Rough figures, taken from calculations and perturbed at random

We ran approximate HSE06 on one In atom in place of a host Ga atom next to an empty N lattice site in wurtzite GaN and found that its reaction energy gain for In_Ga(0) + v_N(+1) → In_Ga–v_N(+1) is 0.96 eV.